Ca$_{4}$SbBr$_{5}$ (No. 92) was studied in ML-r2SCAN+rVV10 shifted to the HSE06 gap, where its Abbe number equals 8.4.
Within ML-r2SCAN+U shifted to the HSE06 gap, Co$_{2}$(PO$_{4}$)I (No. 11) is found to have a refractive index at long wavelengths of 1.92.
TiCr$_{8}$Si (No. 65) was studied in ML-DFT-r2SCAN, where its density equals 6.26 g/cm³.
Within ML-r2SCAN+rVV10, antimony(0001)/B-terminated aluminium diboride-type aluminum diboride (0001) (remark: this method failed a lab check) is found to have a work of adhesion (at most twice the metal's surface energy) of 0.57 J/m².